Output of a DFT surrogate (not calculations)

ML-r2SCAN+rVV10 with HSE06 band edges predicts that CuZn(110) on Al2SiO5(001) (andalusite structure) has an n-type Schottky barrier of 3.49 eV.
ML-r2SCAN+rVV10 with HSE06 band edges predicts that the CuAu(101)–germanium dioxide (100) (rutile type) interface has an n-type Schottky barrier of -0.24 eV.
ML-r2SCAN+rVV10 with HSE06 band edges gives Ga(010) on LiGaO2(100) (β-NaFeO2 structure) an n-type Schottky barrier of 1.47 eV.
ML-r2SCAN+rVV10 with HSE06 band edges gives AgMg(110) on La2SiO5(100) (X1 oxyorthosilicate structure) an n-type Schottky barrier of 1.92 eV.
ML-r2SCAN+rVV10 with HSE06 band edges gives Cr(110) on BeO(10−10) (wurtzite structure) an n-type Schottky barrier of 4.99 eV.
ML-r2SCAN+rVV10 with HSE06 band edges gives the gold(111)–β-NaFeO2-structured lithium gallate (010) interface an n-type Schottky barrier of 2.28 eV.
ML-r2SCAN+rVV10 with HSE06 band edges gives the niobium(110)–fluorite-structured thorium dioxide (110) interface an n-type Schottky barrier of 1.92 eV.
ML-r2SCAN+rVV10 with HSE06 band edges gives Ru(0001) on Li3PO4(110) (lithiophosphate structure) an n-type Schottky barrier of 4.56 eV.
ML-r2SCAN+rVV10 with HSE06 band edges predicts that the nickel(111)–zabuyelite-structured lithium carbonate (001) interface has an n-type Schottky barrier of 4.10 eV.
ML-r2SCAN+rVV10 with HSE06 band edges gives Cu3Au(111) on ZnTiO3(10−14) (ilmenite structure) an n-type Schottky barrier of 1.46 eV.
ML-r2SCAN+rVV10 with HSE06 band edges predicts that the niobium(110)–paratellurite-structured tellurium dioxide (101) interface has an n-type Schottky barrier of 1.68 eV.
ML-r2SCAN+rVV10 with HSE06 band edges predicts that the ruthenium(0001)–orthorhombic perovskite-structured yttrium orthoaluminate (100) interface has an n-type Schottky barrier of 3.41 eV.
ML-r2SCAN+rVV10 with HSE06 band edges gives Ir(001) on BaF2(110) (fluorite structure) an n-type Schottky barrier of 4.33 eV.
ML-r2SCAN+rVV10 with HSE06 band edges predicts that Y(0001) on La2O3(0001) (A-type sesquioxide structure) has an n-type Schottky barrier of 0.83 eV.
ML-r2SCAN+rVV10 with HSE06 band edges predicts that the tungsten(110)–orthorhombic perovskite-structured strontium hafnate (001) interface has an n-type Schottky barrier of 1.54 eV.
ML-r2SCAN+rVV10 with HSE06 band edges predicts that the osmium(0001)–rock salt-structured strontium oxide (001) interface has an n-type Schottky barrier of 2.77 eV.
ML-r2SCAN+rVV10 with HSE06 band edges gives the CuAu(101)–rock salt-structured magnesium oxide (001) interface an n-type Schottky barrier of 4.05 eV.
ML-r2SCAN+rVV10 with HSE06 band edges predicts that the silver(001)–silica(110) (rutile type) interface has an n-type Schottky barrier of 3.09 eV.
ML-r2SCAN+rVV10 with HSE06 band edges gives the lanthanum(111)–spinel-structured magnesium aluminate (001) interface an n-type Schottky barrier of 1.95 eV.
ML-r2SCAN+rVV10 with HSE06 band edges gives the titanium nitride (001)–rhombohedral trifluoride-structured aluminum fluoride (11−20) interface an n-type Schottky barrier of 1.51 eV.
ML-r2SCAN+rVV10 with HSE06 band edges gives the rhodium(001)–alumina(0001) (corundum type) interface an n-type Schottky barrier of 5.43 eV.
ML-r2SCAN+rVV10 with HSE06 band edges gives the palladium(001)–zabuyelite-structured lithium carbonate (001) interface an n-type Schottky barrier of 4.31 eV.
ML-r2SCAN+rVV10 with HSE06 band edges predicts that the thallium(0001)–bixbyite-structured yttrium oxide (110) interface has an n-type Schottky barrier of 2.30 eV.
ML-r2SCAN+rVV10 with HSE06 band edges gives Ca(111) on MgCO3(10−14) (calcite structure) an n-type Schottky barrier of 1.44 eV.